Estimated by a model fitted to DFT

We ran ML-predicted HSE06 on Zr on B's site next to a vacancy of B in cubic BAs (remark: shallow levels aren't counted) and found that its -1/-2 transition level relative to the CBM (downward) is 0.62 eV.
We ran ML-estimated HSE06 on the nearest-neighbour pair of a single Mg atom replacing Al and one Y atom in place of a host La atom in rhombohedral LaAlO3 (remark: shallow levels aren't counted) and found that its depth of the 0/-1 level below the CBM is 4.97 eV.
When the nearest-neighbour pair of Ga substituting for O and Na at a site normally held by Sr in tetragonal SrTiO3 is calculated with ML-HSE06 (remark: shallow levels aren't counted), the transition level below conduction band (-1/-2) is 0.78 eV.
We ran ML-predicted HSE06 on Al on C's site next to interstitial Cu in diamond (remark: shallow levels aren't counted) and found that its +1/0 level below the conduction band minimum is 4.94 eV.
When F on the O sublattice directly beside substitutional S on the O site in α-quartz SiO2 is calculated with ML-HSE06 (remark: shallow levels aren't counted), the transition level below conduction band (+1/-1) is 2.67 eV.
When interstitial C next to interstitial F in monoclinic ZrO2 is calculated with ML-predicted HSE06 (remark: shallow levels aren't counted), the charge transition level (0/-1) below the conduction band minimum is 1.89 eV.
We ran ML-estimated HSE06 on one F atom in an interstitial position immediately neighbouring La at a site normally held by Hf in ferroelectric orthorhombic HfO2 (remark: shallow levels aren't counted) and found that its ε(+1/0) measured down from the conduction band edge is 5.5 eV.
When a nearest-neighbor pair of a Cu interstitial and a Mg_B substitution in zinc-blende BN is calculated with surrogate HSE06 (remark: shallow levels aren't counted), the 0/-2 level below the conduction band minimum is 0.3 eV.